Learned estimates of DFT results for possibly hypothetical materials (not calculations).

Q: What does ML-r2SCAN+rVV10 give for the Cd (0001)/BiOCl monolayer contact?
A: The work of adhesion W_adh for rigid separation is 0.31 J/m^2.

Task: estimate the ML-DFT-r2SCAN result for KGa9P2PtO15 (Pmn2_1).
Answer: me* 0.51 m₀

Q: What does ML-r2SCAN+rVV10 give for amorphous Ge37As11S33Te19 (remark: a learned potential made the glass)?
A: The density is 4.21 g/cm3.

Task: estimate the ML-DFT-r2SCAN result for La8Ta12Co2Sn6Sb3Au9 (P4/nmm).
Answer: ΔHf -0.55 eV/atom

Q: What does ML-r2SCAN+rVV10 on a learned potential's paths give for Ra migration by the vacancy mechanism in Ra5Sb3F (I4/mcm) (charge: 2, path: the easiest)?
A: The migration energy ΔEm is 0.73 eV.

Q: What does ML-r2SCAN with hybrid band edges give for the Hf0.8Ti0.2O2/InGaP2 interface (remark: a learned potential made the glass; this method failed a lab check)?
A: The electron tunneling barrier is 1.48 eV.

Task: estimate the ML-r2SCANh result for AlO (aluminium(II) oxide) (I4/mmm).
Answer: optical dielectric constant 3.45

Q: What does ML-r2SCAN+rVV10 give for ordered CdTe0.2S0.8 (R3m) (remark: without LO-TO splitting)?
A: The highest-frequency Γ mode without LO–TO splitting is 296 cm-1.

Q: What does ML-DFT-r2SCAN give for NaHgScS3 (001) (C2/m)?
A: The surface energy γ is 0.37 J/m^2.

Q: What does ML-r2SCAN+rVV10 with HSE06 band edges give for TiN (001) on a baddeleyite-structured HfO2 (001) substrate?
A: The φBn is 1.23 eV.

Task: estimate the ML-DFT-r2SCAN result for the interface between Cu3Ca and Al2O3 (remark: a learned potential made the glass).
Answer: work of adhesion Wad for rigid separation 2.02 J/m^2

Q: What does ML-DFT-HSE06 give for Nd2MgO4 (I4/mmm)?
A: The optical dielectric constant is 4.10.

Q: What does ML-DFT-r2SCAN give for rhodium containing dissolved zirconium at 650 kelvin?
A: The free energy of grain boundary segregation is -0.55 eV.

Task: estimate the ML-r2SCAN+rVV10 with HSE06 band edges result for P63/mmc AlTi4N3(0001) on R-3m Bi2Te2Se(0001) (remark: this method failed a lab check).
Answer: φBn -0.82 eV

Q: What does ML-DFT-r2SCAN give for the (170) surface of NaCaIr (Cmcm)?
A: The surface energy γ is 0.45 J/m^2.

Task: estimate the ML-DFT-r2SCAN result for amorphous Al0.64Sr0.36O1.06N0.17 (remark: a learned potential made the glass).
Answer: estimated electronic band gap taking tail states into account 2.93 eV

Q: What does ML-r2SCAN+U give for CsMnCl3 (P4/mbm) (remark: without LO-TO splitting)?
A: The highest-frequency Γ mode without LO–TO splitting is 264 cm-1.

Q: What does ML-DFT-PBEsol give for Tm4GaTe3 (Cmmm)?
A: The rigidity modulus is 37.3 GPa.

Task: estimate the ML-DFT-r2SCAN result for amorphous SiO2/HfO2 with an oxide layer of 50% Sr and 50% Ta (remark: a learned potential made the glass; this method failed a lab check; the HfO2 is largely crystalline).
Answer: threshold voltage shift -0.639 V

Q: What does ML-DFT-r2SCAN give for NaYI4 (010) (P2/c)?
A: The VBM depth below vacuum is 6.76 eV.

Task: estimate the ML-DFT-r2SCAN result for Al2TeO6 (110) (Pnnm) (from the bulk band edges).
Answer: VBM depth below vacuum 8.99 eV

Task: estimate the ML-r2SCAN+rVV10 with HSE06 band edges result for V (110) on a ZrSiO4 (101) substrate.
Answer: φBn 1.88 eV

Task: estimate the ML-DFT-r2SCAN result for Ti5Si3Se (10-10) (P6_3/mcm).
Answer: E_vac − EF 4.56 eV

Task: estimate the ML-r2SCAN+rVV10 result for Sr8VCdS4 (10-11) (R-3m).
Answer: E_vac − EF 2.63 eV